Calculated results with some random noise added

approximate HSE06 run on polar orthorhombic hafnium oxide in Pca2_1, Zr_Hf-O_i (remark: the host may rearrange around Zr_Hf–O_i(+2); the host may rearrange around O_i(+2)) finished: pair binding energy (energy cost of separating the pair) for (Zr_Hf-O_i)²⁺ formed from Zr_Hf⁰ + O_i²⁺ = 0.1 eV